ML-r²SCAN with HSE06's shift gives amorphous Se84Pb16 oxynitride with 64% N (remark: a learned potential made the glass; this method failed a lab check) an estimated Tauc band gap of 2.90 eV. ML-r²SCAN with HSE06's shift gives melt-quenched amorphous Zr0.47Al0.35Nb0.18O1.91 (remark: a learned potential made the glass; this method failed a lab check) an estimated Tauc band gap of 4.50 eV. ML-r²SCAN with HSE06's shift predicts that amorphous Mo53Sc47 oxide (remark: a learned potential made the glass; this method failed a lab check) has an estimated Tauc band gap of 4.07 eV. ML-r²SCAN with HSE06's shift predicts that melt-quenched amorphous In0.68Si0.22Ge0.1O1.66 (remark: a learned potential made the glass; this method failed a lab check) has an estimated Tauc band gap of 2.84 eV.